Surrogate-model predictions

| Formula | Theory | Remark | Work of interfacial separation [J m⁻²] |
|---|---|---|---|
| P63/mmc Ti(10-11) on I4/mmm RbAgO(110) | estimated r2SCAN+rVV10 | this method failed a lab check: work of separation | 2.9 |